Surrogate-model predictions

| crystal | space group | system | theory | result |
|---|---|---|---|---|
| wurtzite AlN | - | cobalt atom at an interstitial site beside magnesium in place of one aluminum atom | estimated HSE06 | binding energy (positive if they attract) (Fermi level at the conduction band's bottom) -0.01 eV |
| 4H-SiC | - | In substituting for C paired with the C interstitial at nearest-neighbour distance | estimated HSE06 | binding energy of the neutral pair 1.76 eV |
| bixbyite In2O3 | Ia-3 | nearest-neighbor pair of La replacing an In atom and Ga in place of one In atom | ML-HSE06 | complex binding energy with E_F at the conduction band's bottom 0.16 eV |
| baddeleyite (ZrO2) | - | Cu_Zr substitutional defect as a nearest neighbour of a vacancy on the Zr sublattice | ML-HSE06 | pair binding energy at total charge 0 1.09 eV |
| CuAu-type InGaAs2 | - | Zn occupying one Ga site paired with P occupying one Ga site at nearest-neighbour distance, an ordered alloy | ML-HSE06 | complex binding energy, P_Ga(+2) + Zn_Ga(-1) → P_Ga–Zn_Ga(+1) 0.56 eV |
| zinc-blende GaAs | - | complex of Cd at a Ga site and Si in place of one Ga atom | ML-estimated HSE06 | binding energy (positive if they attract) (Cd_Ga(-1) + Si_Ga(+1) → Cd_Ga–Si_Ga(0)) 0.34 eV |
| monoclinic HfO2 | - | Cr_i interstitial beside Cd in place of one Hf atom | ML-predicted HSE06 | binding energy (Fermi level at the host's own trapped hole's level) 0.35 eV |
| wurtzite GaN | - | silicon atom occupying a nitrogen site beside substitutional fluorine on the nitrogen sublattice | surrogate HSE06 | binding energy (Fermi level at the conduction band's bottom) 0.83 eV |
| zinc-blende ZnTe | - | P on Te's site next to Si on Te's site | ML-HSE06 | binding energy (positive if they attract) (P_Te(-1) + Si_Te(-2) → P_Te–Si_Te(-3)) -0.44 eV |
| tungstenite (WS2) | P63/mmc | C on S's site next to interstitial Mn | estimated HSE06 | pair binding energy for a Fermi level at the conduction band's bottom 1.83 eV |
| silicon | - | one Cl atom in an interstitial position as a nearest neighbour of Ag on the Si sublattice | ML-HSE06 | binding energy (positive if they attract) (Ag_Si(-1) + Cl_i(0) → Ag_Si–Cl_i(-1)) 1.45 eV |
| InGaZnO4 | P2/m | complex of P substituting for Ga and W in place of one Zn atom, an ordered alloy | surrogate HSE06 | binding energy (positive if they attract) (P_Ga(0) + W_Zn(+1) → P_Ga–W_Zn(+1)) 0.32 eV |
| bixbyite Y2O3 | - | Te_O-Fe_i complex | surrogate HSE06 | binding energy (positive if they attract) (Fermi level at mid-gap) 0.42 eV |
| 2H-MoS2 | P63/mmc | interstitial O atom adjacent to one K atom in an interstitial position | ML-predicted HSE06 | binding energy for all-neutral constituents 0.24 eV |
| zircon, ZrSiO4 | - | one La atom in place of a host Si atom in the first coordination shell of a single Sn atom replacing Zr | ML-HSE06 | reaction energy gain for La_Si(-1) + Sn_Zr(0) → La_Si–Sn_Zr(-1) 0.4 eV |
| HfSiO4 | I41/amd | Mg on the Hf sublattice in the first coordination shell of an empty Si lattice site | ML-estimated HSE06 | binding energy of the neutral pair 1.5 eV |